formula & space group & functional & r.m.s. Fermi speed [×10⁵ m/s] \\
\hline
ZnLa$_{5}$ & P4/mmm, tetragonal & ML-r²SCAN & 3.49 \\
GaMnZr$_{2}$ & P4/mmm, tetragonal & ML-r²SCAN & 3.68 \\
CuSrAs & P$\bar{6}$m2, hexagonal & ML-r²SCAN & 3.34 \\
In$_{3}$GaAg$_{2}$Mg$_{3}$ & P$\bar{6}$2m, hexagonal & ML-r²SCAN & 10.0 \\
Fe$_{2}$Hf$_{6}$As & Immm, orthorhombic & ML-r²SCAN & 2.04 \\
TaSr$_{2}$O$_{4}$ & R$\bar{3}$c, rhombohedral & ML-r2SCAN+rVV10 & 4.52 \\
Nb$_{3}$Sc$_{4}$Sr$_{3}$Sb$_{2}$O$_{18}$ & Amm2, orthorhombic & ML-r2SCAN+U & 2.95 \\
Sc3GaRh4 & R-3m & ML-r²SCAN & 5.22 \\
Ir$_{5}$NiS$_{8}$ & F$\bar{4}$3m, cubic & ML-r²SCAN & 2.47 \\
Ca3PdAg3 & C2/m & ML-r²SCAN & 5.99 \\
Y2Cr2FeBi16Ir7 & Fmm2 & ML-r²SCAN & 3.28 \\
Sr$_{3}$GeRu$_{2}$ & P4/mmm, tetragonal & ML-r²SCAN & 4.73 \\
Zn$_{6}$In$_{5}$Ge & Cmmm, orthorhombic & ML-r²SCAN & 12.2 \\
RuScRhO$_{6}$ & P312, trigonal & ML-r²SCAN & 1.65 \\
Pd$_{2}$Nb$_{3}$C$_{3}$ & Cmcm, orthorhombic & ML-r²SCAN & 3.95 \\
Y4Cu3Zn & Pmm2 & ML-r²SCAN & 3.31 \\
Ba$_{3}$MgZn$_{8}$Ge$_{6}$Rh$_{4}$ & I$\bar{4}$2m, tetragonal & ML-r²SCAN & 4.42 \\
Sn$_{2}$AlGeS$_{4}$ & P2/m, monoclinic & ML-r2SCAN+rVV10 & 8.0 \\
Pd$_{2}$Mn$_{2}$H & Cmce, orthorhombic & ML-r²SCAN & 4.75 \\
ZnInZrSc & R$\bar{3}$m, rhombohedral & ML-r²SCAN & 3.12 \\
NaCo2Y & R-3m & ML-r²SCAN & 3.44 \\
RhMg$_{3}$N & Cmcm, orthorhombic & ML-r²SCAN & 5.37 \\
NiMn$_{2}$ & P4/nmm, tetragonal & ML-r²SCAN & 3.56 \\
SnZn$_{2}$Au$_{8}$ & P$\bar{6}$, hexagonal & ML-r²SCAN & 9.5 \\